A fitted model's guesses for real and hypothetical materials (not calculations).

Calculations on In2CdLa (Cmcm) with ML-r2SCAN yield an interband imaginary permittivity ε″ at 2 eV of 25.1.

Calculations on NdGe2S3 (P-3m1) with ML-r2SCAN yield an interband imaginary permittivity ε″ at 2 eV of 6.21.

With ML-r2SCAN, we obtain for Pb5Rh3V5Nb3Nd2 (P4/n) an interband imaginary permittivity ε″ at 2 eV of 25.9.

Calculations on AlNi3La2As4 (P-4m2) with ML-r2SCAN yield an interband imaginary permittivity ε″ at 2 eV of 16.8.

Calculations on Ni10Pd12Pt15W3 (Pmmn) with ML-r2SCAN yield an interband imaginary permittivity ε″ at 2 eV of 28.4.

Calculations on AgCr3Mn6Mg2 (P4/mmm) with ML-r2SCAN yield an interband imaginary permittivity ε″ at 2 eV of 15.7.

With ML-r2SCAN, we obtain for Sn2Al2Eu (P-3m1) an interband imaginary permittivity ε″ at 2 eV of 17.4.

With ML-r2SCAN, we obtain for RhYbSi (Imm2) an interband imaginary permittivity ε″ at 2 eV of 16.8.

Calculations on La16ZnCr3Sn4N8 (Cmcm) with ML-r2SCAN yield an interband imaginary permittivity ε″ at 2 eV of 12.8.

With ML-r2SCAN, we obtain for Sr2MgCu3Ge4 (P-4m2) an interband imaginary permittivity ε″ at 2 eV of 6.68.

Calculations on La6AsP2Te3 (C2/m) with ML-r2SCAN+rVV10 yield an interband imaginary permittivity ε″ at 2 eV of 2.01.

Calculations on Rh15Pd3Ga15Ti2 (P-1) with ML-r2SCAN yield an interband imaginary permittivity ε″ at 2 eV of 19.3.

With ML-r2SCAN, we obtain for W2Ga4V3Mn6Sc3 (P-31m) an interband imaginary permittivity ε″ at 2 eV of 23.1.

With ML-r2SCAN, we obtain for Y2Pt6GaB (R-3m) an interband imaginary permittivity ε″ at 2 eV of 24.1.

Calculations on Cu4Zn2Ca (I4/mmm) with ML-r2SCAN yield an interband imaginary permittivity ε″ at 2 eV of 12.7.

Calculations on In8Ni4Sc (I4/mmm) with ML-r2SCAN yield an interband imaginary permittivity ε″ at 2 eV of 20.9.